Output of a DFT surrogate for possibly hypothetical materials.

At the ML-r²SCAN with HSE06 band edges level, the N_O defect in orthorhombic Ba2C2F3O6Y [Pbcn] (remark: further charges may be stable) shows a trap depth Ec − Et (0/-1) of 4.37 eV.
At the ML-r2SCAN level, tetragonal CoPdZn2 [I4/mmm] shows a μ0M of 0.002 T.
According to ML-r2SCAN, hexagonal BaC2In5Mo2Ni2 [P-6m2] has an ε″ (interband, 0.75 eV) of 41.2.
At the ML-r2SCAN level, CuSb2S4 [Pm] shows an ε″ (interband, 1.5 eV) of 4.66.
At the ML-r²SCAN+rVV10 level, ScN(100) (Fm-3m) on a ZrS2(0001) (P-3m1) substrate shows a minimum distance across the interface d_min of 2.85 Å.
According to ML-r2SCAN, hexagonal Al10SiW2 [P-6m2] has a single-crystal elastic constant C13 of 65 GPa.
According to ML-r2SCAN, tetragonal Ni4Ta5(110) surface [I4/m] has a mean of the two principal surface stresses (tension positive) of 1.89 N/m.
At the ML-r2SCAN level, monoclinic HK3O8Se2 [P2_1/m] shows a Debye temperature ΘD based on the mean phonon frequency ⟨ω⟩ of 825 K.
According to ML-r²SCAN+U, triclinic ordered Ba0.25Sr0.75CoO3 [P1] has a single-crystal elastic constant C44 of 24.6 GPa.
At the ML-r²SCAN+rVV10 shifted to the HSE06 gap level, triclinic C26H40As2 [P-1] shows an α at 589 nm (direct transitions only) of 0.0 per μm.
According to ML-r2SCAN, La2FePt3P4 [P-4m2] has a 450 nm reflectance of 43.8 %.
According to ML-r²SCAN+U+rVV10, monoclinic Al2Cl8Cu [P2_1/c] has an energy span of the magnon dispersion of 1.05 meV.
According to ML-r2SCAN, cubic Mg6S8Ti [Fm-3m] has a phonon zero-point energy EZP of 42.7 meV per atom.
At the ML-r2SCAN level, tetragonal AgAl4Pd3Sr2 [P-4m2] shows a 450 nm reflectance of 65.4 %.
According to ML-r2SCAN, monoclinic Ba2Si4Zr3 [P2_1/c] has an ε″ (interband, 0.75 eV) of 29.4.
According to ML-r2SCAN, tetragonal IrN2NiTh2Tl2 [P-4m2] has a spin-orbit-corrected cohesive energy E_coh of 5.24 eV per atom.